Machine-learning estimates, not calculations

3C-SiC, B on C's site next to F on C's site / ML-predicted HSE06 (remark: shallow levels aren't counted) / +2/0 thermodynamic level (from VBM) 1.34 eV
monoclinic HfO2 in P21/c, Nb on Hf's site next to Re on Hf's site / surrogate HSE06 / binding energy associated with Nb_Hf(+1) + Re_Hf(+1) → Nb_Hf–Re_Hf(+2) -0.13 eV